# room-temperature ML-estimated Debye temperature for Hg2Os2S7
value = '150 K'
# room-temperature ML-estimated static relative permittivity for Sb0.05Bi0.95NbCu0.007P0.006O4.022
value = '56'